To the reader: each result here is what a machine-learned model estimates the named functional would give, not a calculation or measurement. Some random noise has been added.

For reference, the ML-estimated r²SCAN+rVV10 work of adhesion (energy per area to part the interface into relaxed surfaces, leaving the impurity where the energy is lower) for Pt3Sn(111) bonded to calcium fluoride (111) with 1/2 ML of F in between (remark: this method failed a lab check: a work of adhesion's change between two substrates) is 0.5 J/m^2.
In ML-estimated r²SCAN+rVV10, the interfacial work of separation associated with a film of nickel(111) on PtCoO2(01-12) with an amount of S equivalent to 0.15 ML at the interface (remark: this method has passed no lab check, and failed one on pairs that react) is 1.6 J/m^2.
For a system consisting of a layer of iridium(111) on a substrate of calcium tungstate (001) with F at a dose of 6.1e14 cm^-2 sandwiched between them (remark: this method failed a lab check: a work of adhesion's change between two substrates), the ML-estimated r²SCAN+rVV10 relaxed work of separation (cost per unit area of detaching the film, with the impurity on the more favourable face) is 1.2 J/m^2.
When the bismuth(0001)/Sc-terminated scandium diboride (0001) stack with S at an areal density of 13.5 nm^-2 between the layers (remark: not checked against measurements) is treated with ML-estimated r2SCAN meta-GGA, the relaxed separation work is about 0.11 J/m^2.
ML-estimated r2SCAN meta-GGA predicts the work of adhesion (energy per area to part the interface into relaxed surfaces, leaving the impurity where the energy is lower) for iridium(001) bonded to lithium carbonate (001) with S at a dose of 9.7e14 cm^-2 in between (remark: not checked against measurements) to be 0.07 J/m^2.
If you need the impurity-modified work of separation for a layer of titanium nitride (001) on a substrate of niobium monoboride (010) with Ti at a dose of 8.4e14 cm^-2 sandwiched between them (remark: this method has passed no lab check, and failed one on pairs that react), ML-estimated r²SCAN+rVV10 gives 2.97 J/m^2.
If ML-estimated r2SCAN meta-GGA is used for the copper(001)-on-Al-terminated vanadium aluminum carbide (0001) interface carrying H at a dose of 3.0e14 cm^-2 (remark: not checked against measurements), the resulting impurity-modified work of separation is 2.7 J/m^2.
When tantalum(110) on dinickel silicide (100) with B at an areal density of 5.2 nm^-2 between them (remark: this method has passed no lab check, and failed one on pairs that react) is treated with ML-estimated r²SCAN+rVV10, the work of separation (relaxed separated slabs minus the joined interface, per unit area, with the impurity on its preferred side) is 4.9 J/m^2.
Within ML-estimated r2SCAN meta-GGA, the relaxed film-substrate work of separation for a layer of CuZn(110) on a substrate of strontium orthotitanate (001) with N at an areal density of 13.3 nm^-2 sandwiched between them (remark: not checked against measurements) comes to about 0.10 J/m^2.
In the ML-estimated r2SCAN meta-GGA description of the titanium nitride (001)/thorium dioxide (111) interface after the addition of N at a coverage of 0.41 ML (remark: not checked against measurements), the work of separation after relaxation is 0.3 J/m^2.
Within the ML-estimated r²SCAN+rVV10 approximation, the impurity-modified work of separation for the gold(111)/zinc blende-structured silicon carbide (110) interface after the addition of a sheet density of 7.5e14 Mn atoms per cm² (remark: this method failed its lab check) takes the value 2.7 J/m^2.
Based on ML-estimated r²SCAN+rVV10, the relaxed work of separation for the cadmium(0001)/yttrium tantalate (-111) junction incorporating an amount of P equivalent to 0.50 ML (remark: this method failed a lab check: a work of adhesion's change between two substrates) is estimated at 0.5 J/m^2.
When the silver(001)-on-calcium fluoride (111) interface carrying 1.3e15 F atoms per square centimetre (remark: not checked against measurements) is treated with ML-estimated r2SCAN meta-GGA, the work of adhesion (energy per area to part the interface into relaxed surfaces, leaving the impurity where the energy is lower) is 0.4 J/m^2.
We consider lithium chloride (110) coated with platinum(111), with 1.1e15 atoms/cm² of N at the boundary (remark: not checked against measurements), for which the ML-estimated r2SCAN meta-GGA work of separation (relaxed separated slabs minus the joined interface, per unit area, with the impurity on its preferred side) is 0.0 J/m^2.
The ML-estimated r2SCAN meta-GGA number for the relaxed work of separation of an interface holding Ti impurities at 1.3e15 cm⁻² between tungsten(110) and WC-terminated ditungsten carbide (110) (remark: not checked against measurements) is about 4.56 J/m^2.
We report the ML-estimated r2SCAN meta-GGA work of separation (relaxed, with the impurity staying on whichever surface gives the lower energy) for the indium(101)/yttrium fluoride (111) interface after the addition of F at 0.54 monolayer coverage (remark: not checked against measurements) as 0.7 J/m^2.
For a system consisting of Cu3Au(111) deposited over S at a dose of 8.3e14 cm^-2 on aluminum fluoride (10-10) (remark: not checked against measurements), the ML-estimated r2SCAN meta-GGA relaxed work of separation (impurity left on the energetically preferred surface) is 0.03 J/m^2.
Using ML-estimated r²SCAN+rVV10, we find that the relaxed work of separation (impurity left on the energetically preferred surface) for an interface holding H at 1.12 monolayer coverage between lead(001) and dititanium nitride (111) (remark: this method has passed no lab check, and failed one on pairs that react) is 0.7 J/m^2.
